Source of all values: a machine-learned model estimating the named method's output, not calculations or measurements. Some random noise has been added.

[estimated HSE06] The total binding energy (neutral cluster relative to all its separate neutral parts, positive if bound) for a vacancy with three Zn and one Se on neighbouring lattice sites in diamond-cubic Ge (Fd-3m) is 4.9 eV.
We consider a pair made of a single vacancy and a Nb interstitial (V(Si)–Nb(i)) in diamond cubic silicon, for which the estimated HSE06 association energy for neutral defects (positive if bound) is about 3.1 eV.
The estimated HSE06 functional places the E_b for neutral pair from neutral constituents (isolated defects minus complex) for Ag on Ge's site next to interstitial Zn in diamond-cubic Ge (Fd-3m) at 1.81 eV.
The table lists the estimated HSE06 total binding energy (energy released on assembling the neutral cluster from isolated neutral defects) for a single As2P2V defect in α-Ge as about 5.9 eV.
If you need the E_bind for neutral pair from neutral constituents (energy cost of separating the pair) for Cu on Ge's site next to Ga on Ge's site in diamond-cubic Ge (Fd-3m), estimated HSE06 gives 0.5 eV.
Within estimated HSE06, the total cluster binding energy for the B3MgV complex in diamond-cubic Ge (Fd-3m) (remark: all defects neutral) comes to 1.3 eV.
Modelling Nb on Si's site next to Zn on Si's site in zinc-blende SiGe (F-43m, an ordered alloy) with estimated HSE06, one finds that the binding energy for neutral defects (positive means attraction) is 0.7 eV.
Estimated HSE06 puts the binding energy (positive if they attract) (between neutral defects) for the complex formed by the chromium interstitial and the titanium interstitial in elemental silicon at 1.0 eV.
The entry for the P_Si–Sb_Si center in diamond cubic Si records the estimated HSE06 binding energy Eb for neutral pair from neutral constituents (energy released on pairing) as 0.0 eV.
Note that the estimated HSE06 E_bind (neutral pair from neutral constituents, isolated defects minus complex) for the (Hf_i + S_i) complex in α-Ge is 1.3 eV.
For Li on Ge's site next to Ni on Ge's site in diamond-cubic Ge (Fd-3m), estimated HSE06 gives the binding energy for neutral defects (positive = bound) as 0.9 eV.
Modelling a single Be2V defect in Si after capturing the Au_i defect (remark: all defects neutral) with estimated HSE06, one finds that the binding energy of the added interstitial is 5.0 eV.
The estimated HSE06 prediction for the binding energy (positive if they attract) (between neutral defects) of Be on Si's site next to Sc on Si's site in diamond cubic Si (Fd-3m) is 1.6 eV.
Modelling a defect pair of a Re-on-Si substitution and interstitial B in zincblende SiGe (F-43m, atomically ordered alloy) with estimated HSE06, one finds that the E_b for neutral defects (isolated defects minus complex) is 2.4 eV.
What does estimated HSE06 give for the association energy for neutral pair from neutral constituents (positive means attraction) of a Ta–Mo defect pair (Ta(Si)–Mo(Si)) in silicon-I? 2.8 eV.
The estimated HSE06 result for the complex binding energy (neutral defects, energy cost of separating the pair) of a pair made of Sc on the Si site and a Zr interstitial in zinc-blende Si0.5Ge0.5 (ordered mixed crystal) is 2.54 eV.
